LuAl5PbO10 in P-1 by ML-r²SCAN (remark: without LO-TO splitting) => highest zone-center phonon frequency 934 cm⁻¹
La3Ta4FeMo4O28 in P21/c by ML-r2SCAN+U+rVV10 (remark: without LO-TO splitting) => highest zone-center phonon frequency 1003 cm⁻¹
Nd2Be2GeO7 in P-421m by ML-r²SCAN (remark: without LO-TO splitting) => highest zone-center phonon frequency 943 cm⁻¹
Sr2CuGe2O7 in P-421m by ML-r²SCAN (remark: without LO-TO splitting) => highest zone-center phonon frequency 840 cm⁻¹
Ba4Ra2Lu3La3O18 in Cm by ML-r²SCAN (remark: without LO-TO splitting) => highest zone-center phonon frequency 831 cm⁻¹
Ti2B3 in Cmcm by ML-r²SCAN (remark: without LO-TO splitting) => highest zone-center phonon frequency 891 cm⁻¹
Li6Gd2Mg2O11 in P1 by ML-r2SCAN+D4 (remark: without LO-TO splitting) => highest zone-center phonon frequency 913 cm⁻¹
CsSi3SbS4O3 in Pnma by ML-r2SCAN+rVV10 (remark: without LO-TO splitting) => highest zone-center phonon frequency 1042 cm⁻¹
HgIn2Se4 in I-4 by ML-r2SCAN+rVV10 (remark: without LO-TO splitting) => highest zone-center phonon frequency 215 cm⁻¹
TiZnGa in F-43m by ML-r²SCAN (remark: without LO-TO splitting) => highest zone-center phonon frequency 236 cm⁻¹
BaO2 in I4/mmm by ML-r2SCANh (remark: without LO-TO splitting) => highest zone-center phonon frequency 951 cm⁻¹
SmAl3O6 in C2/c by ML-HSE (remark: without LO-TO splitting) => highest zone-center phonon frequency 913 cm⁻¹